| Compound | Space group | System | Functional | Remark | Result |
|---|---|---|---|---|---|
| BeGaAlHfN4 | I-4 | - | ML-r²SCAN | - | ε_∞ (r2SCAN) 5.5 |
| PdRhTeO6 | P-31c | - | ML-r²SCAN | - | ΔE_f -0.8 eV/atom |
| Sc8VCoAu3 | P4/mmm | - | ML-r²SCAN | - | bulk modulus K 86 GPa |
| TeO2 | Pbca | interstitial Mg, in the growth that favours it most | ML-r²SCAN+rVV10 with HSE06 band edges | further charges may be stable | energy of defect formation with the Fermi level at the gap centre 2.2 eV |
| AlxGa1−xN (x = 0.1875)/In0.25Al0.125Ga0.625N grown on In0.375Al0.625N(0001) | - | - | ML-HSE06 + SOC | this method failed a lab check | E_c(In0.25Al0.125Ga0.625N) - E_c(Al0.1875Ga0.8125N) -0.6 eV |
| Lu2B4O9 | P-1 | - | ML-HSE | - | predicted energy band gap 7.5 eV |
| Re(0001) in contact with monazite-structured LaPO4(010) | - | - | ML-r²SCAN+rVV10 with HSE06 band edges | - | electron barrier height 3.4 eV |
| NdC6N9(1 3 1) surface | Cmcm | - | an ML model of the study of adsorption in HSE06+D4 (starting from r²SCAN's structures) | - | adsorption energy E_ads of CO calculated using HSE06 with the D4 dispersion correction -0.3 eV |